Estimates for ideal, clean interfaces

tetragonal Ga₂Te₅(101) covered by hexagonal Hf(0001) by ML-predicted r2SCAN+rVV10 (remark: this method failed a lab check: work of separation) → interface separation energy 2.9 J/m2